Within ML-DFT-r2SCAN, Hf/Ti site exchange in ordered Hf₀.₂₅Ti₀.₇₅O₂ (No. 2) (charge: 0) is found to have a swap energy ΔE_swap for two nearby atoms of -0.1 eV. Within ML-DFT-r2SCAN, Si and Cr on each other's sites in CrSi2O5 (Pnma) (charge: 0) is found to have a swap energy ΔE_swap for two nearby atoms of 3.8 eV. In and Te on each other's sites in In2Te5 (I4/m) (charge: 0) was studied in ML-r²SCAN+rVV10, where its swap energy ΔE_swap for two nearby atoms equals 2.1 eV. Within ML-DFT-r2SCAN, Hf/Zn site exchange in ZnHf(SO₄)₃ (No. 161) (charge: 0) is found to have a swap energy ΔE_swap for two nearby atoms of 1.1 eV. Re/Tm site exchange in C14 Laves phase TmRe₂ (charge: 0) was studied in ML-DFT-r2SCAN, where its swap energy ΔE_swap for two nearby atoms equals 4.2 eV. Within ML-r²SCAN+rVV10, Ca and Cd on each other's sites in CaCdS2 (P3m1) (charge: 0) is found to have a swap energy ΔE_swap for two nearby atoms of 0.3 eV. Cu/Sn site exchange in Hf₃Ti₁₂Cu₃Sn₁₆ (No. 13) (charge: 0) was studied in ML-DFT-r2SCAN, where its swap energy ΔE_swap for two nearby atoms equals 0.9 eV. Hf and Sn on each other's sites in HfTiSnO6 (Pna21) (charge: 0) was studied in ML-r²SCAN+U, where its swap energy ΔE_swap for two nearby atoms equals -0.1 eV.